Predictions of a model fitted to DFT for known or invented materials (not simulated directly).

K2Pd3ZrSe6 [No. 166] by ML-r2SCAN+rVV10 => me* 0.53 m₀